# Neural-network predictions for possibly hypothetical materials

Calculations on MgH4C4O4 (C2/c) with ML-DD-RSH-CAM with spin-orbit coupling yield an estimated band gap E_g of 8.9 eV.